{"formula": "VCu2Pd4Pt2", "sg": "Imm2", "case": "(100) surface", "xc": "ML-RPBE", "RPBE ΔE_ads(*H) [eV]": -0.4}